These calculated values have been blurred a little, so none is exact

{"compound": "bulk hexagonal BN", "system": "B vacancy with substitutional C on the N site as its nearest neighbour", "method": "approximate HSE06", "remark": "C_N–v_B(-3) may not be converged; C_N–v_B can rearrange into a lower defect", "transition level above valence band (-2/-3) [eV]": 5.04}
{"compound": "bulk 2H-MoS2", "system": "F replacing a S atom paired with N in place of one S atom", "method": "approximate HSE06", "energy released by the reaction F_S(+1) + N_S(-1) → F_S–N_S(0) [eV]": 0.98}
{"compound": "beta-Ga2O3", "space_group": "C2/m", "system": "vacant O site as a nearest neighbour of S at a site normally held by O", "method": "approximate HSE06", "binding energy (positive if they attract) (S_O(0) + v_O(+2) → S_O–v_O(+2)) [eV]": 0.24}
{"compound": "cubic Y2O3", "space_group": "Ia-3", "system": "N at a site normally held by O immediately neighbouring a single O vacancy", "method": "approximate HSE06", "binding energy (positive if they attract) (Fermi level at the conduction band's bottom) [eV]": -0.22}